the interface of InGaP (In content 87.5%) with In0.5625Al0.375Ga0.0625P, coherently strained to (110)-oriented InP was studied in ML-HSE06 + SOC (remark: this method failed a lab check), where its valence band offset ΔEv (positive if lower in In0.5625Al0.375Ga0.0625P) equals 0.07 eV.

Within ML-r²SCAN+rVV10, amorphous Sn73Si21Ga6 oxide (remark: a learned potential made the glass) is found to have a formation energy E_f of -1.96 eV atom⁻¹.

Sr3HgPtO6 (R-3c) was studied in ML-hybrid DFT (HSE06), where its estimated band gap equals 3.17 eV.

Within ML-r²SCAN+rVV10, Ca2AuSi (R3m) is found to have an ωp of 3.50 eV.